Compound; Space group; Functional; Coefficient α of the SOC-induced valence-band spin splitting [eV Å]
AgGaTeS4; Imma; ML-r2SCAN with spin–orbit coupling; 0.0000
Sn5Se6S4; Fd-3m; ML-r2SCAN with spin–orbit coupling; 0.0000
YSb3Se6; P21/m; ML-r2SCAN with spin–orbit coupling; 0.0000
RbLa2NaSe4; Cmcm; ML-r2SCAN with spin–orbit coupling; 0.0000
Cu3AuSe2; R-3m; ML-r2SCAN with spin–orbit coupling; 0.0000
PbPuAuS3; Cmcm; ML-r2SCAN with spin–orbit coupling; 0.0000
B10H10Tl4; P-1; ML-r2SCAN with spin–orbit coupling; 0.0000
Ca3InAs3; Pnma; ML-r2SCAN with spin–orbit coupling; 0.0000
LiHg3S2Cl3; Pbcm; ML-r2SCAN with spin–orbit coupling; 0.0000
Ge2Am2O7; Fd-3m; ML-r2SCAN with spin–orbit coupling; 0.0000
Pb5As3O9Cl; P63/m; ML-r2SCAN with spin–orbit coupling; 0.0000
Ti4Mn(AsO4)6; P6/mcc; ML-r2SCAN with spin–orbit coupling; 0.0000
Rb2AgSc3F12; R-3m; ML-r2SCAN with spin–orbit coupling; 0.0000
Rb2Ca2US6; C2/m; ML-r2SCAN with spin–orbit coupling; 0.0000
C26F36N2O2; P-1; ML-r2SCAN with spin–orbit coupling; 0.0000
weberite-type Na2MgScF7; -; ML-r2SCAN with spin–orbit coupling; 0.0000